Properties predicted by machine learning for real and hypothetical materials (not simulated directly):

CuPd(110) on ZnF2(100) (rutile structure); ML-r²SCAN+rVV10 with HSE06 band edges; Ec − EF at the interface: 1.66 eV
NiAl (110)/ZnO (11−20) interface; ML-r²SCAN+rVV10 with HSE06 band edges; Ec − EF at the interface: -0.07 eV
Ni (111)/TiO2-terminated BaTiO3 (001) interface; ML-r²SCAN+rVV10 with HSE06 band edges; Ec − EF at the interface: 0.14 eV
Bi (0001)/AlN (10−10) interface; ML-r²SCAN+rVV10 with HSE06 band edges; Ec − EF at the interface: 3.20 eV
Cu (001)/α-cristobalite-type SiO2 (111) interface; ML-r²SCAN+rVV10 with HSE06 band edges; Ec − EF at the interface: 4.51 eV
Cu3Au (111)/Li2SiO3 (100) interface; ML-r²SCAN+rVV10 with HSE06 band edges; Ec − EF at the interface: 3.72 eV
Zn(0001) on HfO2(001) (baddeleyite structure); ML-r²SCAN+rVV10 with HSE06 band edges; Ec − EF at the interface: 1.33 eV
Fe (110)/zinc blende-type SiC (110) interface; ML-r²SCAN+rVV10 with HSE06 band edges; Ec − EF at the interface: 0.49 eV
Rh (001)/K-terminated KMgF3 (001) interface; ML-r²SCAN+rVV10 with HSE06 band edges; Ec − EF at the interface: 5.71 eV
W (110)/CaZrO3 (001) interface; ML-r²SCAN+rVV10 with HSE06 band edges; Ec − EF at the interface: 1.39 eV
Os(0001) on HfSiO4(101) (zircon structure); ML-r²SCAN+rVV10 with HSE06 band edges; Ec − EF at the interface: 3.99 eV
Mo (110)/KMgF3 (110) interface; ML-r²SCAN+rVV10 with HSE06 band edges; Ec − EF at the interface: 3.11 eV
Pt3Sn(111) on WO3(−101) (monoclinic tungsten trioxide structure); ML-r²SCAN+rVV10 with HSE06 band edges; Ec − EF at the interface: 0.09 eV
Hf (0001)/Zr-terminated CaZrO3 (010) interface; ML-r²SCAN+rVV10 with HSE06 band edges; Ec − EF at the interface: 1.33 eV
Rh (111)/ZrSiO4 (100) interface; ML-r²SCAN+rVV10 with HSE06 band edges; Ec − EF at the interface: 2.47 eV
Ni (001)/ZnTiO3 (10−14) interface; ML-r²SCAN+rVV10 with HSE06 band edges; Ec − EF at the interface: 1.45 eV
Mg (0001)/rutile-type TiO2 (100) interface; ML-r²SCAN+rVV10 with HSE06 band edges; Ec − EF at the interface: 0.25 eV
Os (0001)/Sr-terminated SrZrO3 (101) interface; ML-r²SCAN+rVV10 with HSE06 band edges; Ec − EF at the interface: 2.15 eV
Rh (111)/Al2SiO5 (101) interface; ML-r²SCAN+rVV10 with HSE06 band edges; Ec − EF at the interface: 3.22 eV
RuAl (110)/PbF2 (111) interface; ML-r²SCAN+rVV10 with HSE06 band edges; Ec − EF at the interface: 2.31 eV
Tl (0001)/polar orthorhombic hafnia-type HfO2 (100) interface; ML-r²SCAN+rVV10 with HSE06 band edges; Ec − EF at the interface: 1.46 eV
Rh (111)/CaSnO3 (001) interface; ML-r²SCAN+rVV10 with HSE06 band edges; Ec − EF at the interface: 1.06 eV
In (101)/α-silicon nitride-type Si3N4 (10−10) interface; ML-r²SCAN+rVV10 with HSE06 band edges; Ec − EF at the interface: 3.87 eV
Os (0001)/Nb2O5 (100) interface; ML-r²SCAN+rVV10 with HSE06 band edges; Ec − EF at the interface: 0.87 eV